{"formula": "monoclinic InAgTeSe", "sg": "Cc, No. 9", "case": "Sn_{In} defect", "xc": "ML-DD-RSH-CAM", "remark": "further charges may be stable", "(0/1+) CTL above the VBM [eV]": 1.15}
{"formula": "triclinic La₂Si₂O₇ (lanthanum pyrosilicate)", "sg": "P1̄, No. 2", "case": "Cr_{La} defect", "xc": "ML-r2SCAN with HSE06 band edges", "remark": "further charges may be stable", "(0/1+) CTL above the VBM [eV]": 1.89}
{"formula": "SiO2", "sg": "C2221", "case": "interstitial Li", "xc": "ML-r2SCAN with HSE06 band edges", "remark": "further charges may be stable", "(0/1+) CTL above the VBM [eV]": 6.15}
{"formula": "orthorhombic WGdBa₂O₆", "sg": "Cmc2₁, No. 36", "case": "Baᵢ defect", "xc": "ML-r2SCAN with HSE06 band edges", "remark": "further charges may be stable", "(0/1+) CTL above the VBM [eV]": 1.61}
{"formula": "monoclinic Sn₂Mg₂As₃P", "sg": "C2, No. 5", "case": "V_{P} defect", "xc": "ML-DD-RSH-CAM", "remark": "further charges may be stable", "(0/1+) CTL above the VBM [eV]": 0.77}
{"formula": "monoclinic WO₈P₂", "sg": "C2/m, No. 12", "case": "Hᵢ defect", "xc": "ML-HSE06", "remark": "further charges may be stable", "(0/1+) CTL above the VBM [eV]": 2.64}
{"formula": "tetragonal Mg₂Ca₂GeSi", "sg": "P4mm, No. 99", "case": "V_{Si} defect", "xc": "ML-HSE06", "remark": "further charges may be stable", "(0/1+) CTL above the VBM [eV]": 0.45}
{"formula": "tetragonal TaU₂Na₃Se₃N₃", "sg": "P4₂/mnm, No. 136", "case": "Al_{Na} defect", "xc": "ML-HSE06", "remark": "further charges may be stable", "(0/1+) CTL above the VBM [eV]": 0.90}
{"formula": "monoclinic CdHgSeS", "sg": "Cc, No. 9", "case": "Br_{S} defect", "xc": "ML-HSE06", "remark": "further charges may be stable", "(0/1+) CTL above the VBM [eV]": 0.86}
{"formula": "orthorhombic MgHgS₂", "sg": "Pna2₁, No. 33", "case": "S_{Hg} defect", "xc": "ML-DD-RSH-CAM", "remark": "further charges may be stable", "(0/1+) CTL above the VBM [eV]": 1.20}
{"formula": "triclinic C₅H₉NO₃S", "sg": "P1̄, No. 2", "case": "Nᵢ defect", "xc": "ML-HSE06", "remark": "further charges may be stable", "(0/1+) CTL above the VBM [eV]": 1.22}
{"formula": "cubic InSb (indium monoantimonide)", "sg": "F4̄3m, No. 216", "case": "Rh_{In} defect", "xc": "ML-DD-RSH-CAM", "remark": "further charges may be stable", "(0/1+) CTL above the VBM [eV]": 0.07}